Machine-learning estimates for known or invented materials.

Formula	Symmetry	Theory	Estimated min. direct gap [eV]
zirconium pyroarsenate	No. 15	ML-r2SCAN	4.7
Li6Ba3Ge3O4N4F4	I-4	ML-HSE06	4.4
F₂Fe₂OSe₂Zn₂	No. 139	ML-HSE06	2.5
Li2PbSiSe3S	Cm	ML-HSE06	2.4
F₁₉KrSb₃Sr	No. 43	ML-HSE06+D3	5.9
CaO₆TeZr	No. 149	ML-HSE06	4.7
AsIMnO₂	No. 11	ML-r2SCAN	2.6
Ba2NiAlN3	Pca21	ML-r2SCAN	0.9